Neural-network predictions for real and hypothetical materials (not simulated directly)

With ML-r2SCAN, we obtain for ordered K0.25Na0.75AlGeO4 in P21 a hole effective mass of 13.8 m_e.
With ML-r2SCAN, we obtain for Ag9GaS6 in P213 a hole effective mass of 3.21 m_e.
With ML-r2SCAN+rVV10, averaged at 300 K, we obtain for C13H15ClO in P-1 an average hole effective mass of 9.6 m_e.
Calculations on SrMg14CrO16 in Pmmm with ML-r2SCAN+U yield a hole effective mass of 6.1 m_e.
With ML-r2SCAN+rVV10, without spin-orbit coupling, averaged at 300 K, over all directions, we obtain for MgPr2Sc2O7 in P21 an average hole effective mass of 3.13 m_e.
Calculations on C11H21N2O5As in P21 with ML-r2SCAN+rVV10 yield a hole effective mass of 10.6 m_e.
Calculations on Rb2Tl4Si3F18 in P-3m1 with ML-r2SCAN yield a hole effective mass of 4.1 m_e.
Calculations on Cd2PdPuO6 in C2/m with ML-r2SCAN yield a hole effective mass of 2.47 m_e.
With ML-r2SCAN, we obtain for NdBi3S6 in P21/m a hole effective mass of 1.30 m_e.
Calculations on Na2BeO2 in Fmmm with ML-r2SCAN yield a hole effective mass of 4.7 m_e.
With ML-r2SCAN+rVV10, we obtain for Sr2MgAs2 in Cmc21 a hole effective mass of 0.72 m_e.
With ML-r2SCAN+rVV10, we obtain for Li2TaTlTe3Se in P-1 a hole effective mass of 0.77 m_e.
With ML-r2SCAN, we obtain for Mg2TaN3 in P21/c a hole effective mass of 0.78 m_e.
Calculations on C16H15N3S2 in P-1 with ML-r2SCAN+rVV10 yield a hole effective mass of 8.3 m_e.
Calculations on SrCaZnP2 in P2/m with ML-r2SCAN+rVV10 yield a hole effective mass of 0.44 m_e.
Calculations on BaBi2Te4 in Fdd2 with ML-r2SCAN+rVV10 yield a hole effective mass of 0.90 m_e.
With ML-r2SCAN+rVV10, we obtain for BiGaAlSe4 in P4/nnc a hole effective mass of 1.54 m_e.
Calculations on AgMgBeAlSe4 in I-4 with ML-HSE06 with spin-orbit coupling where it matters, averaged at 300 K, over all directions yield an average effective mass of holes with the HSE06 hybrid functional of 1.22 m_e.
Calculations on LuFe2Pb2Se2O2F3 in P-1 with ML-r2SCAN yield a hole effective mass of 8.5 m_e.
Calculations on La4Mg2UNiO12 in P4122 with ML-r2SCAN+U yield a hole effective mass of 6.0 m_e.
Calculations on K2Li2SnRhBr9 in Cc with ML-r2SCAN yield a hole effective mass of 5.1 m_e.
With ML-r2SCAN+rVV10, we obtain for C5H5F5O2Hg in P-1 a hole effective mass of 5.2 m_e.
With ML-HSE06 with spin-orbit coupling where it matters, averaged at 300 K, we obtain for Cu2Th3S7 in P21/c (carriers: holes) an average effective mass of holes with the HSE06 hybrid functional of 1.10 m_e.
With ML-r2SCAN+rVV10, we obtain for NaHIBr in Cm a hole effective mass of 1.69 m_e.
With ML-r2SCAN, we obtain for Mg2PtNb2O8 in C2/c a hole effective mass of 4.1 m_e.
With ML-r2SCAN+rVV10, we obtain for C19H12N2O2 in C2221 a hole effective mass of 7.6 m_e.
Calculations on Rb2Gd6BeIrO14 in P-1 with ML-r2SCAN yield a hole effective mass of 10.5 m_e.
With ML-r2SCAN+rVV10, we obtain for C4H8LuNO8 in P21 a hole effective mass of 8.0 m_e.
Calculations on Li2SrV2O7 in Pm with ML-r2SCAN yield a hole effective mass of 5.3 m_e.
With ML-r2SCAN+U, we obtain for PbMnO3 in R-3 a hole effective mass of 1.36 m_e.
With ML-r2SCAN, we obtain for K3SF7 in Ia-3d a hole effective mass of 15.3 m_e.
Calculations on SrCuHg2F8 in P-1 with ML-r2SCAN yield a hole effective mass of 15.3 m_e.